# Surrogate-model predictions for real and hypothetical materials (not simulated directly)

When Sr$_6$Sn$_2$Ge$_4$Sb$_8$Ru$_9$Pt [P$\bar{4}$m2] is calculated with ML-DFT (r2SCAN), the elastic constant (C11) is 164 GPa.
When BaP2O4 [P21/c] is calculated with ML-r2SCAN+U, the elastic constant (C11) is 72 GPa.
When Nb$_4$AlPd$_3$ [P4/mmm] is calculated with ML-DFT (r2SCAN), the elastic constant (C11) is 289 GPa.
We ran ML-DFT (r2SCAN) on Cs$_3$K$_3$Mg$_6$B$_2$O$_{12}$ [P1] and found that its elastic constant (C11) is 100 GPa.
When Nb$_4$Zn$_3$Ga$_3$Re$_8$C$_6$ [P$\bar{4}$m2] is calculated with ML-DFT (r2SCAN), the elastic constant (C11) is 449 GPa.
We ran ML-DFT (r2SCAN) on ScRh$_2$Cu [I4/mmm] and found that its elastic constant (C11) is 228 GPa.
We ran ML-DFT (r2SCAN) on PdAgAu$_2$ [Imma] and found that its elastic constant (C11) is 190 GPa.
We ran ML-DFT (r2SCAN) on Cr$_3$B$_2$ [P4/mbm] and found that its elastic constant (C11) is 520 GPa.
When La2MgIn9 [P4/mmm] is calculated with ML-DFT (r2SCAN), the elastic constant (C11) is 79 GPa.
When NiPaC [Pmmn] is calculated with ML-DFT (r2SCAN), the elastic constant (C11) is 288 GPa.
We ran ML-r2SCAN+U on BaCu14O8 [P21] and found that its elastic constant (C11) is 90 GPa.
We ran ML-DFT (r2SCAN) on Ag5Fe4Ru [P4/nmm] and found that its elastic constant (C11) is 200 GPa.
We ran ML-DFT (r2SCAN) on Mn$_2$RuInC [P4/mmm] and found that its elastic constant (C11) is 295 GPa.
When Sc3Fe4As4 [C2] is calculated with ML-DFT (r2SCAN), the elastic constant (C11) is 171 GPa.
When Sr$_2$Mg$_3$Ba$_2$ [C2/m] is calculated with ML-DFT (r2SCAN), the elastic constant (C11) is 25 GPa.
We ran ML-r2SCAN+rVV10 on Hf$_{14}$H$_{11}$O$_4$Ca [C2/c] and found that its elastic constant (C11) is 243 GPa.